Surrogate-model predictions

I4/mcm Nb5Si3(101) on top of Pm-3m ScPd3(111) | estimated r²SCAN+rVV10 | work of separation 3.51 J/m²
P4/nmm LaSF(001) on top of Fddd RuGa2(001) | estimated r²SCAN+rVV10 | work of separation 1.19 J/m²
P63/mmc Zr(10-10) on Pm-3m LaZn(110) | estimated r²SCAN+rVV10 | work of separation 2.62 J/m²
Cmce Ba2PdF6(100) on top of Fm-3m LiF(100) | estimated r²SCAN+rVV10 | work of separation 0.29 J/m²
C2/m As2Te3(001) on top of Pnma SrCaSi(001) | estimated r²SCAN+rVV10 | work of separation 1.44 J/m²
Pm-3m MgAg(110) on top of P-3m1 PtSe2(0001) | estimated r²SCAN+rVV10 | work of separation 1.01 J/m²
Pnma LaGaO3(001) on top of Pmc21 AlGaN2(100) [wurtzite (11-20)] | estimated r²SCAN+rVV10 | work of separation 2.29 J/m²
Pnma Ir2Si(001) on top of I4/mmm VNi3(112) | estimated r²SCAN+rVV10 | work of separation 4.35 J/m²